Machine-learning estimates (not simulated directly)

[ML-r²SCAN] Dy3Nb4In5Al7 (P63/mmc): B_0 = 102 GPa
[ML-r2SCAN+rVV10] triclinic Cs₂Ag₃B₅Se₁₀ (P1̄): B_0 = 20.3 GPa
[ML-r²SCAN] tetragonal AgAsW₂O₈ (I4̄): B_0 = 50.1 GPa
[ML-r2SCAN+rVV10] tetragonal Th-Mg-Au compound Th₄MgAu (I422): B_0 = 68 GPa